Estimates for ideal, clean interfaces

Task: estimate the ML-predicted r2SCAN+rVV10 result for a Hf₃AlN(001)/HfIr₃(100) stack.
Answer: work of separation 5.96 J/m²

Task: estimate the ML-predicted r2SCAN+rVV10 result for Im-3m Mo(111) on Pm-3m Cu3Au(111).
Answer: work of separation 3.39 J/m²

Task: estimate the ML-predicted r2SCAN+rVV10 result for a HoMg(100)/TiAl(101) stack.
Answer: work of separation 2.56 J/m²

Q: What does ML-predicted r2SCAN+rVV10 give for an YGe₃(001)/Mo(110) stack?
A: The work of separation is 3.43 J/m².

Task: estimate the ML-predicted r2SCAN+rVV10 result for a Pd₅B₂(100)/LaZn(110) stack.
Answer: work of separation 3.11 J/m²

Q: What does ML-predicted r2SCAN+rVV10 give for Ni(111)/MgWO₄(1̄11) (remark: this method failed a lab check: a work of adhesion's change between two substrates)?
A: The work of separation is 1.1 J/m².

Q: What does ML-predicted r2SCAN+rVV10 give for an Al(111)/ScSi(010) stack?
A: The work of separation is 1.86 J/m².

Task: estimate the ML-predicted r2SCAN+rVV10 result for P3221 SiO2(10-10) on P21/c Sr2B2O5(101).
Answer: work of separation 0.95 J/m²

Task: estimate the ML-predicted r2SCAN+rVV10 result for a Pt₂Si(112)/PtCoO₂(011̄2) stack.
Answer: work of separation 2.04 J/m²

Task: estimate the ML-predicted r2SCAN+rVV10 result for a Ti₃AlN(100)/hexagonal C(0001) stack.
Answer: work of separation 0.86 J/m²

Task: estimate the ML-predicted r2SCAN+rVV10 result for a TaSi₂(101̄0)/Ta₂GaC(0001) stack.
Answer: work of separation 4.27 J/m²

Q: What does ML-predicted r2SCAN+rVV10 give for Pnma Nb2C(100) on I4/mmm NbGa3(101)?
A: The work of separation is 3.63 J/m².

Task: estimate the ML-predicted r2SCAN+rVV10 result for Cmcm ScSi(010) on P21/m Zn3Mo2O9(001) (remark: this method failed a lab check: work of separation).
Answer: work of separation 2.05 J/m²

Task: estimate the ML-predicted r2SCAN+rVV10 result for a TaN(101̄1) [P6̄m2]/InN(112̄0) stack (remark: this method failed a lab check: work of separation).
Answer: work of separation 3.71 J/m²

Q: What does ML-predicted r2SCAN+rVV10 give for an AuSn(101̄0)/SrWO₄(101) stack (remark: this method failed a lab check: work of separation)?
A: The work of separation is 0.48 J/m².

Q: What does ML-predicted r2SCAN+rVV10 give for a Cu₂SiSe₃(010)/ZrSe₃(001) stack?
A: The work of separation is 0.29 J/m².

Q: What does ML-predicted r2SCAN+rVV10 give for a Ta₂C(011̄1)/YCu₅(101̄0) stack?
A: The work of separation is 2.9 J/m².

Q: What does ML-predicted r2SCAN+rVV10 give for a Ni₃S₂(101̄1)/Zr(0001) stack?
A: The work of separation is 3.56 J/m².

Q: What does ML-predicted r2SCAN+rVV10 give for a Cu₂ZnGeSe₄(101)/LiBr(100) stack?
A: The work of separation is 0.2 J/m².

Q: What does ML-predicted r2SCAN+rVV10 give for a LaSe(100)/Ag₂F(011̄1) stack?
A: The work of separation is 2.17 J/m².

Task: estimate the ML-predicted r2SCAN+rVV10 result for a LiPb(112̄0)/Zn₂SnO₄(010) [spinel (110)] stack (remark: this method failed a lab check: work of separation).
Answer: work of separation 1.99 J/m²

Task: estimate the ML-predicted r2SCAN+rVV10 result for a TaRu(101)/Bi₂O₃(101̄) stack (remark: this method failed a lab check: work of separation).
Answer: work of separation 1.95 J/m²

Task: estimate the ML-predicted r2SCAN+rVV10 result for a NbAs(101)/MgAu(111) stack.
Answer: work of separation 1.99 J/m²

Q: What does ML-predicted r2SCAN+rVV10 give for a TbHg(100)/Pt(100) stack?
A: The work of separation is 5.04 J/m².